RbAgSe4 (space group P212121), N on Se's site by ML-r²SCAN+rVV10 with HSE06 band edges (remark: further charges may be stable) -> (0/−1) thermodynamic transition level above the valence band edge 1.1 eV
Al₂Cu₂Se₃S (space group C2, #5), nitrogen replacing selenium by ML-HSE06 hybrid DFT (remark: further charges may be stable) -> (0/−1) thermodynamic transition level above the valence band edge 0.4 eV
Mo₃NdCs₃O₁₂ (space group Pnma, #62), phosphorus replacing oxygen by ML-r²SCAN with HSE06 band edges (remark: further charges may be stable; 4f levels left out) -> (0/−1) thermodynamic transition level above the valence band edge 3.7 eV
PbSnTe2 (space group R3m), O on Te's site by ML-HSE06 hybrid DFT (remark: further charges may be stable) -> (0/−1) thermodynamic transition level above the valence band edge 0.5 eV
ZnHgMg₂S₄ (space group I4̄2m, #121), lanthanum replacing mercury by ML-DD-RSH-CAM (remark: further charges may be stable) -> (0/−1) thermodynamic transition level above the valence band edge 3.5 eV
MgZnSe2 (space group R3m), Li on Mg's site by ML-r²SCAN+rVV10 with HSE06 band edges (remark: further charges may be stable) -> (0/−1) thermodynamic transition level above the valence band edge 0.6 eV
CdLiCl₃ (space group Pnma, #62), antisite lithium on the cadmium sublattice by ML-r²SCAN+rVV10 with HSE06 band edges (remark: further charges may be stable) -> (0/−1) thermodynamic transition level above the valence band edge 1.3 eV
ZnSr₂Ge₂O₇ (space group P4̄2₁m, #113), lithium replacing zinc by ML-r²SCAN with HSE06 band edges (remark: further charges may be stable) -> (0/−1) thermodynamic transition level above the valence band edge 1.3 eV
TeSe (space group P1), As on Se's site by ML-r²SCAN+rVV10 with HSE06 band edges (remark: further charges may be stable) -> (0/−1) thermodynamic transition level above the valence band edge 0.1 eV
monoclinic TiBa₂O₄, aluminum replacing titanium by ML-HSE06 hybrid DFT (remark: further charges may be stable) -> (0/−1) thermodynamic transition level above the valence band edge 1.2 eV
Cs2K2H16IrRu (space group Cm), Sn on H's site by ML-r²SCAN with HSE06 band edges (remark: further charges may be stable) -> (0/−1) thermodynamic transition level above the valence band edge 2.0 eV
AlInAs₂ (space group R3m, #160), iron replacing indium by ML-HSE06 hybrid DFT (remark: further charges may be stable) -> (0/−1) thermodynamic transition level above the valence band edge 0.5 eV
Rb2VSe3 (space group Fmmm), V vacancy by ML-HSE06 hybrid DFT (remark: further charges may be stable) -> (0/−1) thermodynamic transition level above the valence band edge 1.2 eV
Au₂O₅ (space group P2₁, #4), missing oxygen atom by ML-r²SCAN with HSE06 band edges (remark: further charges may be stable) -> (0/−1) thermodynamic transition level above the valence band edge 1.4 eV
TmRhZnO₄ (space group Cmcm, #63), antisite zinc on the rhodium sublattice by ML-r²SCAN with HSE06 band edges (remark: further charges may be stable; 4f levels left out) -> (0/−1) thermodynamic transition level above the valence band edge 0.8 eV
FeAs₄ (space group C222₁, #20), germanium replacing arsenic by ML-r²SCAN with HSE06 band edges (remark: further charges may be stable) -> (0/−1) thermodynamic transition level above the valence band edge 0.3 eV